Estimates for ideal, clean interfaces

the BaTe₃(100) [P4̄2₁m]/Sr₂NI(101̄4) [R3̄m] interface was studied in ML-r2SCAN+rVV10, where its ideal work of separation (W_sep) equals 0.63 J/m2.
the SrNbO₃(010) [Pnma]/Ni₃N(101̄1) [P6₃22] interface was studied in ML-r2SCAN+rVV10, where its ideal work of separation (W_sep) equals 3.03 J/m2.
the BN(110) [F4̄3m]/Mg₂Ge(111) [Fm3̄m] interface was studied in ML-r2SCAN+rVV10, where its ideal work of separation (W_sep) equals 0.79 J/m2.
the HfTe₅(010) [Cmcm]/Ge₄As₂Te₇(0001) [R3̄m] interface was studied in ML-r2SCAN+rVV10 (remark: this method failed a lab check: work of separation), where its ideal work of separation (W_sep) equals 0.24 J/m2.
Within ML-r2SCAN+rVV10, the TaAs₂(201̄) [C2/m]/TiSi₂(001) [Fddd] interface is found to have an ideal work of separation (W_sep) of 2.28 J/m2.
Within ML-r2SCAN+rVV10, the Cu(111) [Fm3̄m]/MnTiO₃(0001) [R3̄] interface (remark: this method failed a lab check: work of separation) is found to have an ideal work of separation (W_sep) of 1.19 J/m2.
Within ML-r2SCAN+rVV10, the TiAlN₂(001) [P4/mmm] [rock salt (100)]/HoRh(110) [Pm3̄m] interface is found to have an ideal work of separation (W_sep) of 2.5 J/m2.
Rh(001) on S-ended Ti2SC(0001) (211 MAX structure) was studied in ML-r2SCAN+rVV10 (remark: this method has passed no lab check, and failed one on pairs that react), where its separation work equals 2.79 J/m2.
the FeNi(001) [P4/mmm]/HfO₂(010) [Pbca] interface was studied in ML-r2SCAN+rVV10 (remark: this method failed a lab check: work of separation), where its ideal work of separation (W_sep) equals 2.3 J/m2.
Within ML-r2SCAN+rVV10, the W₂C(101) [Pbcn]/ThN(111) [Fm3̄m] interface is found to have an ideal work of separation (W_sep) of 3.93 J/m2.
Within ML-r2SCAN+rVV10, the Sb(0001) [R3̄m]/YTaO₄(010) [P2/c] interface (remark: this method failed a lab check: work of separation) is found to have an ideal work of separation (W_sep) of 0.35 J/m2.
Within ML-r2SCAN+rVV10, the PtTe₂(0001) [P3̄m1]/SrMnO₃(111) [Pm3̄m] interface (remark: this method failed a lab check: work of separation) is found to have an ideal work of separation (W_sep) of 0.71 J/m2.
Fd-3m LaPt2(111) on Fm-3m ScSe(100) was studied in ML-r2SCAN+rVV10, where its ideal work of separation (W_sep) equals 1.46 J/m2.
the Cu₃Au(100) [Pm3̄m]/Ru(101̄0) [P6₃/mmc] interface was studied in ML-r2SCAN+rVV10, where its ideal work of separation (W_sep) equals 4.08 J/m2.
the YSi(010) [Cmcm]/BaMg₂Bi₂(0001) [P3̄m1] interface was studied in ML-r2SCAN+rVV10 (remark: this method failed a lab check: work of separation), where its ideal work of separation (W_sep) equals 1.4 J/m2.
the Ni₃Se₂(101̄1) [R32]/Nb₂C(201) [Pnma] interface was studied in ML-r2SCAN+rVV10, where its ideal work of separation (W_sep) equals 2.85 J/m2.
P-3m1 Sc2C(01-11) on Immm Nb3B4(001) was studied in ML-r2SCAN+rVV10, where its ideal work of separation (W_sep) equals 4.22 J/m2.
Within ML-r2SCAN+rVV10, the Ir₃Si(101) [I4/mcm]/Tl(0001) [P6₃/mmc] interface is found to have an ideal work of separation (W_sep) of 2.18 J/m2.
Within ML-r2SCAN+rVV10, the Ag(100) [Fm3̄m]/LaSn₃(110) [Pm3̄m] interface is found to have an ideal work of separation (W_sep) of 1.47 J/m2.
Within ML-r2SCAN+rVV10, I4/mmm ZrAl3(001) on Fm-3m Au(111) is found to have an ideal work of separation (W_sep) of 2.93 J/m2.
Within ML-r2SCAN+rVV10, the InGaZnO₄(112̄0) [R3m]/Bi₂O₂Se(103) [I4/mmm] interface is found to have an ideal work of separation (W_sep) of 1.03 J/m2.
the ZrSe₂(0001) [P3̄m1]/Cs₂O(0001) [R3̄m] interface was studied in ML-r2SCAN+rVV10, where its ideal work of separation (W_sep) equals 0.49 J/m2.
Within ML-r2SCAN+rVV10, Fm-3m Li2Se(111) on R-3m YOF(0001) is found to have an ideal work of separation (W_sep) of 0.31 J/m2.
Within ML-r2SCAN+rVV10, the BeO(112̄0) [P6₃mc]/Ca₂PI(101̄4) [R3̄m] interface is found to have an ideal work of separation (W_sep) of 0.42 J/m2.
Within ML-r2SCAN+rVV10, the Co(101̄1) [P6₃/mmc]/HoMg(110) [Pm3̄m] interface is found to have an ideal work of separation (W_sep) of 3.29 J/m2.
Within ML-r2SCAN+rVV10, the Lu(101̄0) [P6₃/mmc]/TiAl(101) [P4/mmm] interface is found to have an ideal work of separation (W_sep) of 2.93 J/m2.
the Y₂C(0001) [R3̄m]/La₂O₂Se(011̄1) [P3̄m1] interface was studied in ML-r2SCAN+rVV10 (remark: this method failed a lab check: work of separation), where its ideal work of separation (W_sep) equals 1.31 J/m2.
Within ML-r2SCAN+rVV10, P21/c Co2Al9(101) on P6/mmm ThIr5(10-10) is found to have an ideal work of separation (W_sep) of 4.37 J/m2.
Within ML-r2SCAN+rVV10, the Ti₂GaN(0001) [P6₃/mmc]/AgInTe₂(110) [I4̄2d] interface (remark: this method failed a lab check: work of separation) is found to have an ideal work of separation (W_sep) of 2.54 J/m2.
Within ML-r2SCAN+rVV10, the Re(101̄0) [P6₃/mmc]/La₂O₂S(0001) [P3̄m1] interface (remark: this method failed a lab check: work of separation) is found to have an ideal work of separation (W_sep) of 1.37 J/m2.
the SrTl(110) [Pm3̄m]/Cu₂CdSnS₄(103) [I4̄2m] interface was studied in ML-r2SCAN+rVV10 (remark: this method failed a lab check: work of separation), where its ideal work of separation (W_sep) equals 1.51 J/m2.
the Tc(0001) [P6₃/mmc]/AgI(110) [F4̄3m] interface was studied in ML-r2SCAN+rVV10 (remark: this method failed a lab check: work of separation), where its ideal work of separation (W_sep) equals 1.2 J/m2.